Estimates, from a fitted model

For each compound: ML-estimated Debye temperature Θ_D [K]; ML-estimated shear modulus [GPa]
CuMoO$_3$F$_2$ is 355 33.8
Sb$_2$PdPt is 199 32.6
FeTe$_2$I is 160 15.2
barium calcium antimonide Ba$_{0.5}$Ca$_{0.5}$Sb$_2$ is 196 19.9
Ce6ZnSb15 is 214 32.2
intermetallic NbV$_2$Pd$_4$ is 329 72
ErNi4P12 is 529 84
hafnium phosphide Hf$_{0.7}$P$_{0.3}$ is 288 83
intermetallic HfRu$_2$In is 339 96
Sr$_2$CuTe$_{0.67}$W$_{0.33}$O$_6$ is 398 57
Ca3Rh is 235 14.3
intermetallic Nb$_{0.2}$Mo$_{0.8}$ is 423 111
Pb$_2$Cr$_3$(AsO)$_2$ [I4/mmm] is 226 39.5
BrPt is 128 11.3
intermetallic MgCoIn$_2$ is 278 40.8
Lu2Te3 is 184 23.6